formula, space group, method, result
tritin tetraoxide, Pbam, ML-r²SCAN, high-frequency dielectric constant 5.44
BeZn3Se4, I-42m, ML-r²SCAN, clamped-ion permittivity ε∞ computed with the r2SCAN functional 6.22
FeYOS2, Pnma, ML-HSE06, high-frequency dielectric constant 8.0
In3Y3Ge2Te2S17, C2/c, ML-HSE06, high-frequency dielectric constant 6.59
VLa3O7, Cmcm, ML-HSE06, high-frequency dielectric constant 4.81
Pr2Te2S, R3m, ML-HSE06, high-frequency dielectric constant 8.1
Tm4Zr3O12, P-1, ML-r²SCAN+U and HSE06, high-frequency dielectric constant 4.00
OsGd3O7, Cmcm, ML-r²SCAN and HSE06, high-frequency dielectric constant 4.88
La14Gd2Sb3Pb3Br3O30, P-1, ML-r²SCAN, high-frequency dielectric constant 4.56
chromium(III) molybdate, Pbcn, "ML-HSE06, on the structure from r²SCAN+U", high-frequency dielectric constant 3.51
ordered AgSn0.5Ge0.5I1.5Br1.5, P21/m, ML-r²SCAN, clamped-ion permittivity ε∞ computed with the r2SCAN functional 5.57
Ga15ScZn8O32, R-3m, ML-r²SCAN and HSE06, high-frequency dielectric constant 3.67
Mo3YNdO12, P-43m, ML-HSE06, high-frequency dielectric constant 2.93
SrTi2SnPb2O9, P3, ML-r²SCAN, high-frequency dielectric constant 5.50
Be2ZnAs2, P3m1, ML-r²SCAN, clamped-ion permittivity ε∞ computed with the r2SCAN functional 12.5
Tc4Cu3SrO12, Im-3, ML-r²SCAN+U and HSE06, high-frequency dielectric constant 7.46